Surrogate-model predictions

We ran ML-r²SCAN+rVV10 on Pt(001) on WO2(111) (tugarinovite structure) (remark: this method has passed no lab check, and failed one on pairs that react) and found that its work of separation W_sep is 2.22 J m⁻².
We ran ML-r²SCAN+rVV10 on a trigonal CaZn2P2(0001)/rhombohedral Ba2NF(01-12) stack and found that its work of separation W_sep is 0.57 J m⁻².
We ran ML-r²SCAN+rVV10 on a fluorite-type PtIn2(111)/cubic ZnFe2O4(111) stack (remark: this method failed a lab check: work of separation) and found that its work of separation W_sep is 1.25 J m⁻².
When Cmcm HfTe5(010) on Im-3m W(111) is calculated with ML-r²SCAN+rVV10, the work of separation W_sep is 1.93 J m⁻².
When a cubic SrPd2(111)/hexagonal Sm(0001) stack is calculated with ML-r²SCAN+rVV10, the work of separation W_sep is 2.1 J m⁻².
When a D88 Ti5Si3(10-10)/tetragonal Hf3Ge2(110) stack is calculated with ML-r²SCAN+rVV10, the work of separation W_sep is 3.97 J m⁻².
We ran ML-r²SCAN+rVV10 on a cubic RuAl(100)/orthorhombic Ti9Se2(010) stack and found that its work of separation W_sep is 4.81 J m⁻².
When a cubic YMg(110)/cubic CdTe(110) stack is calculated with ML-r²SCAN+rVV10 (remark: this method failed a lab check: work of separation), the work of separation W_sep is 1.49 J m⁻².
We ran ML-r²SCAN+rVV10 on CuAu(101)/TaN-terminated Ta2N(10−11) (remark: this method has passed no lab check, and failed one on pairs that react) and found that its work of separation W_sep is 2.52 J m⁻².
We ran ML-r²SCAN+rVV10 on an orthorhombic Ti3B4(001)/hexagonal SrP(10-10) stack (remark: this method failed a lab check: work of separation) and found that its work of separation W_sep is 1.63 J m⁻².
When Pm-3m Ti3InN(100) on P6/mmm YSi2(11-20) is calculated with ML-r²SCAN+rVV10, the work of separation W_sep is 2.91 J m⁻².
We ran ML-r²SCAN+rVV10 on a D8m V5Si3(101)/hexagonal Ta2AlC(0001) stack and found that its work of separation W_sep is 4.95 J m⁻².